Surrogate-model predictions

Formula & Symmetry & System & Functional & Remark & Result \\
\hline
wurtzite GaN & - & substitutional niobium on the gallium site adjacent to a potassium interstitial & ML-HSE & - & binding energy for (Nb$_{\mathrm{Ga}}$-K$_{\mathrm{i}}$)$^{+1}$ formed from Nb$_{\mathrm{Ga}}^{0}$ + K$_{\mathrm{i}}^{+1}$ (> 0 is attractive) 0.29 eV \\
4H-SiC & - & substitutional chlorine on the carbon site adjacent to a beryllium interstitial & surrogate HSE & shallow levels aren't counted & (+3/+5) transition level above the valence band 0.43 eV \\
diamond cubic Si & - & chromium interstitial adjacent to a hydrogen interstitial & ML-predicted HSE & - & binding energy for (Cr$_{\mathrm{i}}$-H$_{\mathrm{i}}$)$^{0}$ formed from Cr$_{\mathrm{i}}^{+1}$ + H$_{\mathrm{i}}^{-1}$ (> 0 is attractive) 1.61 eV \\
polar orthorhombic HfO$_{2}$ & Pca2$_{1}$ & vacant oxygen site adjacent to a sodium interstitial & ML-HSE & - & binding energy for (Va$_{\mathrm{O}}$-Na$_{\mathrm{i}}$)$^{-1}$ formed from Va$_{\mathrm{O}}^{-2}$ + Na$_{\mathrm{i}}^{+1}$ (> 0 is attractive) 1.45 eV \\
zinc blende GaAs & - & substitutional tin on the gallium site adjacent to substitutional tantalum on the gallium site & ML-predicted HSE & - & binding energy for Fermi level at the valence band maximum (> 0 is attractive) -0.56 eV \\
alpha-quartz SiO$_{2}$ & - & substitutional calcium on the silicon site adjacent to a carbon interstitial & ML-predicted HSE & shallow levels aren't counted & (+1/+2) double donor level above the valence band 0.97 eV \\
cubic AlAs & F$\bar{4}$3m & W$_{\mathrm{i}}$ migration, zinc-blende, +1 charge state & ML-estimated r²SCAN & - & migration barrier 1.47 eV \\
sapphire (Al$_{2}$O$_{3}$) & - & substitutional tin on the aluminum site adjacent to a native oxygen interstitial & surrogate HSE & shallow levels aren't counted & (+1/+2) double donor level above the valence band 0.89 eV \\
beta-Ga$_{2}$O$_{3}$ & C2/m & substitutional phosphorus on the gallium site adjacent to a native gallium interstitial & ML-predicted HSE & - & binding energy for neutral pair from neutral constituents (> 0 is attractive) 1.63 eV \\
m-ZrO$_{2}$ & - & nitrogen interstitial adjacent to a native oxygen interstitial & surrogate HSE & shallow levels aren't counted & (0/+1) donor level above the valence band 2.28 eV \\
ZrSiO4 & I41/amd & C on O's site next to Ga on Si's site & ML-HSE & shallow levels aren't counted & (0/+1) donor level above the valence band 3.44 eV \\
zinc blende BN & - & substitutional rhenium on the boron site adjacent to substitutional yttrium on the boron site & estimated HSE & - & binding energy for (Re$_{\mathrm{B}}$-Y$_{\mathrm{B}}$)$^{-1}$ formed from Re$_{\mathrm{B}}^{-1}$ + Y$_{\mathrm{B}}^{0}$ (> 0 is attractive) 0.68 eV \\